To the reader: each result here is what a machine-learned model estimates the named functional would give, not a calculation or measurement. Some random noise has been added.

For the interface segregation energy (referenced to the dopant inside the semiconductor, negative if the best interface site attracts it) for Se at a site normally held by Ge at the buried interface of ZrNi2Ga (relaxed from COD 1522464)-covered Ge(110) (remark: an idealized interface), the ML-estimated r2SCAN value is about -2.9 eV.
For one Ag atom in an interstitial position at the Ge(001) face beneath a layer of YSb (remark: an idealized interface), the dopant segregation energy at the ML-estimated r2SCAN level of theory is -1.79 eV.
Note that the ML-estimated r2SCAN interface segregation energy (referenced to the dopant inside the semiconductor, negative if the best interface site attracts it) for Te at a site normally held by Si where Hf2Pd meets Si(001) (remark: an idealized interface) is -2.18 eV.
The ML-estimated r2SCAN prediction for the dopant segregation energy (positive if the dopant prefers the semiconductor interior to every interface site) of one P atom in place of a host Si atom at the interface that Si(001) forms with Zr5Ge3 (Mn5Si3 type) (remark: an idealized interface) is -1.10 eV.
For a system consisting of interstitial O at the interface of SiGe(110) with an overlayer of Hf5Sn3 (remark: an idealized interface), the ML-estimated r2SCAN segregation energy (negative when the best interface site is more stable than a site inside the semiconductor) is about -1.86 eV.
The ML-estimated r2SCAN interface segregation energy (referenced to the dopant inside the semiconductor, negative if the best interface site attracts it) for a single N atom replacing Si at the interface between LaGe (relaxed from COD 7222537) and SiGe(001) (remark: an idealized interface) is -2.0 eV.
Checked the ML-estimated r2SCAN bulk-to-interface segregation energy for H at an interstitial site at the interface that Si(110) forms with IrSi (remark: an idealized interface) and got -1.3 eV.
Within ML-estimated r2SCAN, the interface segregation energy for IrSi on Si(110) with Ag at an interstitial site at the interface (remark: an idealized interface) comes to -1.7 eV.
In ML-estimated r2SCAN, the interface segregation energy associated with amorphous Dy0.9Si0.1O1.55 on SiGe(001) with substitutional Bi on the Si site at the interface (remark: an idealized interface; a learned potential made the glass) is -0.44 eV.
The ML-estimated r2SCAN result for the dopant segregation energy (best interface site relative to the semiconductor interior, negative if the interface is preferred) of the Ti2Ga3/Ge(111) heterointerface hosting C on a host lattice site (remark: an idealized interface) is -1.2 eV.
System: one C atom in place of a host Si atom located at the Si(001)/Hf boundary (remark: an idealized interface); functional: ML-estimated r2SCAN; segregation energy (energy change on moving the dopant from inside the semiconductor to its most stable interface site): -1.62 eV.
Within ML-estimated r2SCAN, the minimum segregation energy (interface minus semiconductor interior, at the most favourable site) for N on the Si sublattice at the Si(110) face beneath a layer of CoSi2 (remark: an idealized interface) comes to -1.1 eV.
Q: What is the ML-estimated r2SCAN segregation energy (minimum dopant energy over interface sites minus its energy within the semiconductor) for the Sc3Si5/Ge(001) interface with substitutional Be (remark: an idealized interface)? A: about -1.1 eV.
